A fitted model's guesses for known or invented materials:

When N_O in calcium magnesium diphosphate (CaMgP2O7) (No. 2) (in the growth limit that most favours this defect) is calculated with ML-r2SCAN with HSE06 band edges (remark: further charges may be stable), the defect formation enthalpy with the Fermi energy at midgap is 0.84 eV.

We ran an ML model of the study of a defect (r2SCAN, against HSE06's band edges) on As_Mo in MoWO6 (No. 38) (remark: further charges may be stable) and found that its defect formation energy E_f (E_F at midgap, most favorable chemical potentials) is 2.38 eV.

When N_i in zinc nitride fluoride (Zn2NF) (No. 141) (in the growth limit that most favours this defect) is calculated with ML-r2SCAN with HSE06 band edges (remark: further charges may be stable), the defect formation enthalpy with the Fermi energy at midgap is 3.46 eV.

We ran ML-r2SCAN with HSE06 band edges on Sr_i in V4SrBaN8 (No. 162) (in the growth limit that most favours this defect) (remark: further charges may be stable) and found that its defect formation enthalpy with the Fermi energy at midgap is 1.02 eV.

When H_i in Al3GaAs4 (No. 160) (in the growth limit that most favours this defect) is calculated with ML-r2SCAN with HSE06 band edges (remark: further charges may be stable), the defect formation enthalpy with the Fermi energy at midgap is 1.96 eV.

We ran ML-r2SCAN with HSE06 band edges on interstitial Sb in Sr2Sb2O7 (Imma) (in the growth that favours it most) (remark: further charges may be stable) and found that its defect formation enthalpy with the Fermi energy at midgap is 2.56 eV.

When B_i in Ga4B6O15 (No. 146) (in the growth limit that most favours this defect) is calculated with ML-r2SCAN with HSE06 band edges (remark: further charges may be stable), the defect formation enthalpy with the Fermi energy at midgap is 3.44 eV.

We ran ML-r2SCAN with HSE06 band edges on V_Nd in NdSb3O9 (No. 63) (in the growth limit that most favours this defect) (remark: further charges may be stable) and found that its defect formation enthalpy with the Fermi energy at midgap is 5.62 eV.

We ran ML-r2SCAN+rVV10 with HSE06 band edges on Te_Al in Al2Mg4Te7 (No. 9) (in the growth limit that most favours this defect) (remark: further charges may be stable) and found that its defect formation enthalpy with the Fermi energy at midgap is 1.38 eV.

We ran an ML model of the study of a defect (r2SCAN, against HSE06's band edges, with one trapped carrier's self-interaction removed) on interstitial H in LiGaGeO4 (R3) (remark: further charges may be stable) and found that its defect formation energy E_f (E_F at midgap, most favorable chemical potentials) is 0.17 eV.

When La_Ca in orthorhombic calcium metastannate (in the growth limit that most favours this defect) is calculated with ML-r2SCAN with HSE06 band edges (remark: further charges may be stable), the defect formation enthalpy with the Fermi energy at midgap is -1.24 eV.

When P_S in GaZn2LiS4 (No. 121) (in the growth limit that most favours this defect) is calculated with ML-r2SCAN+rVV10 with HSE06 band edges (remark: further charges may be stable), the defect formation enthalpy with the Fermi energy at midgap is 1.08 eV.

We ran ML-r2SCAN with HSE06 band edges on Cl_O in lanthanum aluminum oxide (LaAlO3) (No. 63) (in the growth limit that most favours this defect) (remark: further charges may be stable) and found that its defect formation enthalpy with the Fermi energy at midgap is 0.73 eV.

We ran ML-r2SCAN with HSE06 band edges on H_i in BeSiAs2 (No. 122) (in the growth limit that most favours this defect) (remark: further charges may be stable) and found that its defect formation enthalpy with the Fermi energy at midgap is 2.15 eV.

When H_i in Nb2CaO4 (No. 57) (in the growth limit that most favours this defect) is calculated with ML-r2SCAN with HSE06 band edges (remark: further charges may be stable), the defect formation enthalpy with the Fermi energy at midgap is 1.94 eV.

We ran ML-r2SCAN with HSE06 band edges on interstitial Na in Ca2Al7SnBO16 (R3m) (in the growth that favours it most) (remark: further charges may be stable) and found that its defect formation enthalpy with the Fermi energy at midgap is 0.73 eV.

When H_O in tristrontium tungstate (Sr3WO6) (No. 14) (in the growth limit that most favours this defect) is calculated with ML-r2SCAN with HSE06 band edges (remark: further charges may be stable), the defect formation enthalpy with the Fermi energy at midgap is -0.24 eV.

We ran ML-r2SCAN with HSE06 band edges on N_Se in NpMgNa2Se4 (No. 10) (in the growth limit that most favours this defect) (remark: further charges may be stable) and found that its defect formation enthalpy with the Fermi energy at midgap is 2.06 eV.

We ran an ML model of the study of a defect (r2SCAN, against HSE06's band edges) on H_i in GeSi3 (No. 115) (remark: further charges may be stable) and found that its defect formation energy E_f (E_F at midgap, most favorable chemical potentials) is 2.12 eV.

We ran ML-r2SCAN with HSE06 band edges on Si_Ti in IrCoTi2Sb2 (No. 6) (in the growth limit that most favours this defect) (remark: further charges may be stable) and found that its defect formation enthalpy with the Fermi energy at midgap is 1.33 eV.

When V_As in barium arsenate chloride (Ba5(AsO4)3Cl) (No. 111) (in the growth limit that most favours this defect) is calculated with ML-r2SCAN with HSE06 band edges (remark: further charges may be stable), the defect formation enthalpy with the Fermi energy at midgap is 4.71 eV.

We ran ML-r2SCAN with HSE06 band edges on C on P's site in ZnP2 (P21/c) (in the growth that favours it most) (remark: further charges may be stable) and found that its defect formation enthalpy with the Fermi energy at midgap is 1.81 eV.

When Zr_Tm in dithulium trisulfide (Tm2S3) (No. 11) is calculated with an ML model of the study of a defect (r2SCAN, against HSE06's band edges, with one trapped carrier's self-interaction removed) (remark: further charges may be stable), the defect formation energy E_f (E_F at midgap, most favorable chemical potentials) is -0.50 eV.

We ran ML-r2SCAN with HSE06 band edges on H_i in copper aluminium disulphide (CuAlS2) (No. 122) (in the growth limit that most favours this defect) (remark: further charges may be stable) and found that its defect formation enthalpy with the Fermi energy at midgap is 1.89 eV.

We ran ML-r2SCAN with HSE06 band edges on O_i in Al6PtGe2O9 (No. 225) (in the growth limit that most favours this defect) (remark: further charges may be stable) and found that its defect formation enthalpy with the Fermi energy at midgap is 3.38 eV.

We ran ML-r2SCAN with HSE06 band edges on N_Se in Ga2SiSe (No. 122) (in the growth limit that most favours this defect) (remark: further charges may be stable) and found that its defect formation enthalpy with the Fermi energy at midgap is 2.19 eV.

We ran ML-r2SCAN with HSE06 band edges on Li_Hg in CdHg2K2S4 (No. 60) (in the growth limit that most favours this defect) (remark: further charges may be stable) and found that its defect formation enthalpy with the Fermi energy at midgap is 0.41 eV.

We ran ML-r2SCAN+rVV10 with HSE06 band edges on V_Zn in In3Zn2AlTe2As4 (No. 2) (in the growth limit that most favours this defect) (remark: further charges may be stable) and found that its defect formation enthalpy with the Fermi energy at midgap is 1.18 eV.

When V_N in Sr2OCN2 (No. 166) (in the growth limit that most favours this defect) is calculated with ML-r2SCAN with HSE06 band edges (remark: further charges may be stable), the defect formation enthalpy with the Fermi energy at midgap is 0.20 eV.

We ran an ML model of the study of a defect (r2SCAN+rVV10, against HSE06's band edges, with one trapped carrier's self-interaction removed) on Sn_Bi in MgBi2S4 (No. 12) (remark: further charges may be stable) and found that its defect formation energy E_f (E_F at midgap, most favorable chemical potentials) is 0.44 eV.

We ran ML-r2SCAN with HSE06 band edges on Au_Ca in calcium magnesium disilicate (CaMgSi2O6) (No. 15) (in the growth limit that most favours this defect) (remark: further charges may be stable) and found that its defect formation enthalpy with the Fermi energy at midgap is 1.65 eV.

When B vacancy in LaB7O12 (Cm) (in the growth that favours it most) is calculated with ML-r2SCAN with HSE06 band edges (remark: further charges may be stable), the defect formation enthalpy with the Fermi energy at midgap is 2.12 eV.